Estimated by a model fitted to DFT

crystal	symmetry	case	theory	result
zinc-blende CdTe	-	mobile interstitial P [+5]	ML-estimated HSE06	migration energy 1.83 eV
GaAs	F-43m	vacancy-assisted Re on Ga sites (with V_Ga) with charge +1, zinc-blende	surrogate r2SCAN	migration barrier 2.31 eV
SiO2	-	interstitially diffusing N, q = 0, α-quartz	ML-predicted r2SCAN	long-range migration barrier 1.35 eV
TiN	Fm-3m	Ca hopping via vacancies, rock-salt, on N's site, paired with a vacancy of N	surrogate r2SCAN	migration barrier 3.52 eV
Si	Fd-3m	Hf in interstitial configuration carrying total charge +2, diamond-cubic	surrogate HSE06	migration energy 2.03 eV
YF3	-	interstitially diffusing B in charge state +3, orthorhombic	ML-r2SCAN	kinetic barrier to long-range diffusion 1.04 eV
Ge	Fd-3m	Cu migration by the interstitial mechanism, diamond-cubic, charge 0	surrogate r2SCAN	migration barrier 0.11 eV
Sc2O3	Ia-3	interstitially diffusing Ag in charge state 0, bixbyite	surrogate HSE06	migration energy 1.22 eV
HfO2	P21/c	Pd migration by the interstitial mechanism, monoclinic, charge 0	surrogate r2SCAN	migration barrier 2.37 eV
Ga2O3	C2/m	migration of interstitial Te, β-phase, charge +2	estimated r2SCAN	migration barrier 0.77 eV
SiC	P63mc	O_C with a neighbouring V_C carrying total charge -2, 4H	ML-estimated HSE06	hopping barrier for long-range diffusion 3.77 eV
rutile TiO2	-	F_O-V_O pair [+3]	ML-estimated r2SCAN	hopping barrier for long-range diffusion 0.83 eV
GaSb	-	Co on interstitial sites in the +1 charge state, zinc-blende	surrogate r2SCAN	migration barrier 0.45 eV